These notes report only estimates from a machine-learned model of what the named methods would give, not calculations or measurements. Some random noise has been added.

The estimated r2SCAN prediction for the relaxed adhesion energy (work per area to split the interface, minimized over which surface keeps the impurity) of Ag(111) on OsO$_{2}$(101) with 6.1 chromium atoms per square nanometre trapped beneath the film (remark: not checked against measurements) is about 1.1 J/m2.
Our estimated HSE06 estimate of the interstitial-to-cluster binding energy for a vacant site bordered by one Be in substitutional positions in elemental silicon after capturing tungsten at an interstitial site (remark: all defects neutral) is about 3.5 eV.
The complex binding energy for neutral defects (positive if bound) obtained with estimated HSE06 for interstitial Mn next to interstitial Ta in hexagonal La2O3 (P-3m1) is 1.9 eV.
Going by estimated r2SCAN, the energy of segregation (dopant at the optimal interface site minus dopant in the semiconductor) for a single sulfur interstitial where Y meets Si(111) (remark: an idealized interface) should be -8.0 eV.
